Surrogate-model predictions

Formula & Space group & System & Theory & Equilibrium binding energy at mid-gap [eV] \\
\hline
monoclinic HfO2 & P21/c & nearest-neighbour configuration of Nb on the Hf sublattice and an interstitial F atom & ML-HSE06 & 0.35 \\